Estimates for ideal, clean interfaces

surrogate r2SCAN+rVV10 gives cubic RbAu(100) with a fcc Pt(111) overlayer (remark: this method failed a lab check: work of separation) a work per unit area to separate the interface into two free surfaces of 1.7 J/m^2.
surrogate r2SCAN+rVV10 gives Fd-3m ZrMo2(100) on Pnma Ru2Si(001) a work per unit area to separate the interface into two free surfaces of 4.9 J/m^2.
surrogate r2SCAN+rVV10 predicts that cubic GaSb(110) with a spinel ZnCr₂O₄(110) overlayer has a work per unit area to separate the interface into two free surfaces of 1.3 J/m^2.
surrogate r2SCAN+rVV10 gives tetragonal Hf₂Si(101) with an α-Ti₃AlC₂(0001) overlayer a work per unit area to separate the interface into two free surfaces of 3.7 J/m^2.
surrogate r2SCAN+rVV10 predicts that P4/nmm InBi(001) on P42/mnm MoO2(001) has a work per unit area to separate the interface into two free surfaces of 1.1 J/m^2.
surrogate r2SCAN+rVV10 predicts that orthorhombic BiVO₄(010) with a tetragonal ZrO₂(001) overlayer has a work per unit area to separate the interface into two free surfaces of 2.1 J/m^2.
surrogate r2SCAN+rVV10 gives P213 PtAl(111) on P63/mmc TaS2(0001) a work per unit area to separate the interface into two free surfaces of 1.4 J/m^2.
surrogate r2SCAN+rVV10 gives monoclinic Te₂O₅(001) with a tetragonal Mo₅Si₃(101) overlayer (remark: this method failed a lab check: work of separation) a work per unit area to separate the interface into two free surfaces of 2.4 J/m^2.
surrogate r2SCAN+rVV10 gives cubic InSb(110) with a rock-salt MgO(100) overlayer a work per unit area to separate the interface into two free surfaces of 0.3 J/m^2.